A fitted model's guesses (not calculations):

Crystal	Method	Remark	Result
Pnma SrZrO<sub>3</sub>(010) on top of F-43m InSb(100)	ML-r²SCAN+rVV10 with HSE06 band edges	-	VBO (SrZrO<sub>3</sub> − InSb) -3.44 eV
P6<sub>3</sub>mc CdBr<sub>2</sub>(0001) [4H polytype] on top of I-42d MgGeP<sub>2</sub>(110)	ML-r²SCAN+rVV10 with HSE06 band edges	-	VBO (CdBr<sub>2</sub> − MgGeP<sub>2</sub>) -2.27 eV
I-42m NiSi3P4(102) on Pm-3m LaAlO3(110), fit 3	ML-r²SCAN+rVV10 with HSE06 band edges	-	VBO (NiSi<sub>3</sub>P<sub>4</sub> − LaAlO<sub>3</sub>) 4.03 eV
C222<sub>1</sub> Y<sub>3</sub>TaO<sub>7</sub>(010) on top of Cm ScAl<sub>3</sub>N<sub>4</sub>(010) [wurtzite (11-20)]	ML-r²SCAN+rVV10 with HSE06 band edges	-	VBO (Y<sub>3</sub>TaO<sub>7</sub> − ScAl<sub>3</sub>N<sub>4</sub>) -0.29 eV
Fm-3m NaCl(100) on top of Pm-3m CsPbF<sub>3</sub>(100)	ML-r²SCAN+rVV10 with HSE06 band edges	-	VBO (NaCl − CsPbF<sub>3</sub>) -2.20 eV
F-43m ErNiSb(110) on P63/mmc InGaO3(11-20)	ML-r²SCAN+rVV10 with HSE06 band edges	4f levels left out	VBO (ErNiSb − InGaO<sub>3</sub>) 3.36 eV
R-3m RbLuS2(10-14) on F-43m LiZnP(110)	ML-r²SCAN+rVV10 with HSE06 band edges	-	VBO (RbLuS<sub>2</sub> − LiZnP) -1.46 eV
Cm B4C(010) on Pmc21 ScAlN2(010) [wurtzite (10-10)]	ML-r²SCAN+rVV10 with HSE06 band edges	-	VBO (B<sub>4</sub>C − ScAlN<sub>2</sub>) 1.22 eV